# A fitted model's guesses for known or invented materials

amorphous aluminum barium silicon oxide (Al0.67Ba0.19Si0.14O1.475) was studied in ML-r2SCAN+rVV10 (remark: a learned potential made the glass), where its density equals 3.47 g/cm³.
amorphous ZrSiON (21.4 at.% Zr, 15.5 at.% Si, 41.6 at.% O and 21.5 at.% N) was studied in ML-r2SCAN+rVV10 (remark: a learned potential made the glass), where its density equals 4.45 g/cm³.